Surrogate-model predictions

With estimated r2SCAN, we obtain for v<sub>C</sub>-mediated Hf<sub>C</sub> diffusion in C (Fd-3m, no. 227) (diamond-cubic, singly positive) a migration barrier of 9.46 eV.
Calculations on Sn<sub>i</sub> diffusion in F1 O1 Y1 (R-3m, no. 166) (rhombohedral, net charge 0) with estimated HSE06 yield a migration barrier of 1.46 eV.
With ML-predicted r2SCAN, we obtain for v<sub>Ga</sub>-mediated Y<sub>Ga</sub> diffusion in Ga1 Sb1 (triply negative) a migration barrier of 2.04 eV.
With estimated r2SCAN, we obtain for v<sub>Hf</sub>-mediated Ba<sub>Hf</sub> diffusion in Hf1 O2 (P2<sub>1</sub>/c, no. 14) (monoclinic, net charge -6) a migration barrier of 3.26 eV.
With ML-r2SCAN, we obtain for Mg migration by the interstitial mechanism in SiC (F-43m) (3C, charge +2) a migration barrier of 2.55 eV.
With ML-estimated r2SCAN, we obtain for Br<sub>i</sub> diffusion in Li1 O3 Ta1 (R3c, no. 161) (rhombohedral, triply positive) a migration barrier of 1.88 eV.
With ML-predicted r2SCAN, we obtain for H<sub>i</sub> diffusion in Ni1 Si2 (Fm-3m, no. 225) (fluorite-type) a migration barrier of 0.64 eV.
With estimated r2SCAN, we obtain for v<sub>Ru</sub>-mediated W<sub>Ru</sub> diffusion in Ru a migration barrier of 2.44 eV.
Calculations on S<sub>i</sub> diffusion in Ga1 In1 O4 Zn1 (P2/m, no. 10) (ordered crystalline, doubly negative) with estimated r2SCAN yield a migration barrier of 1.13 eV.
With ML-HSE06, we obtain for Ga<sub>i</sub> diffusion in O2 Sn1 (P4<sub>2</sub>/mnm, no. 136) (rutile, singly positive) a migration barrier of 0.63 eV.
With surrogate r2SCAN, we obtain for Fe<sub>i</sub> diffusion in As1 Ga1 (doubly positive) a migration barrier of 0.57 eV.
With ML-estimated HSE06, we obtain for Te<sub>i</sub> diffusion in Ge1 O2 (P3<sub>1</sub>21, no. 152) (α-quartz, net charge 0) a migration barrier of 0.79 eV.
Calculations on I<sub>i</sub> diffusion in B1 N1 (F-43m, no. 216) (zinc-blende, singly negative) with ML-HSE06 yield a migration barrier of 2.97 eV.
Calculations on Hf<sub>i</sub> diffusion in Al2 O3 (R-3c, no. 167) (corundum, net charge 0) with surrogate r2SCAN yield a migration barrier of 2.25 eV.
With surrogate HSE06, we obtain for Pt<sub>i</sub> diffusion in O4 Si1 Zr1 (I4<sub>1</sub>/amd, no. 141) (zircon-type, doubly positive) a migration barrier of 1.14 eV.
Calculations on Mn<sub>i</sub> diffusion in O2 Zr1 (P4<sub>2</sub>/nmc, no. 137) (tetragonal, net charge 0) with ML-estimated r2SCAN yield a migration barrier of 1.21 eV.